Estimated by a model fitted to DFT

Compound; Method; Remark; Ideal work of separation [J/m²]
I4/m Nb21S8(100) on P4/nmm BaHBr(001); estimated r2SCAN+rVV10; this method failed a lab check: work of separation; 0.61
film of cubic YPt3 (110) on cubic ScPt3 (100); estimated r2SCAN+rVV10; -; 4.25